Values estimated by a neural network for known or invented materials (not calculations)

Ca(PO4)F (space group R3) by ML-r2SCAN+U => estimated electronic band gap 4.93 eV